Estimated by a model fitted to DFT

Formula; Method; Remark; Work of separation [J/m²]
face-centered cubic Al(111)/tetragonal CrO₂(100); ML-predicted r2SCAN+rVV10; -; 2.53
cubic Ir₃Ge₇(100)/cubic CoO(100); ML-predicted r2SCAN+rVV10; this method failed a lab check: work of separation; 0.99
MgCu2-type NdPt₂(100)/face-centered cubic Rh(100); ML-predicted r2SCAN+rVV10; -; 4.11
NiAl(110) on TiO2(101) (anatase structure); ML-predicted r2SCAN+rVV10; this method failed a lab check: a work of adhesion's change between two substrates; 0.85
trigonal CaCd₂Sb₂(0001)/cubic ZrO₂(111); ML-predicted r2SCAN+rVV10; -; 0.51
scheelite HfGeO₄(112)/hexagonal MnTe(10-10); ML-predicted r2SCAN+rVV10; -; 0.5
hexagonal BaAgSb(0001)/monoclinic TiS₃(001); ML-predicted r2SCAN+rVV10; -; 0.58
I-42d ZnSiAs2(101) on I4/mmm Bi2O2Se(101); ML-predicted r2SCAN+rVV10; -; 0.45